A fitted model's guesses for real and hypothetical materials (not calculations):

With ML-r²SCAN, we obtain for amorphous Mg35B34Si31 oxide (remark: a learned potential made the glass) a total dielectric constant (electronic + ionic) of 5.82.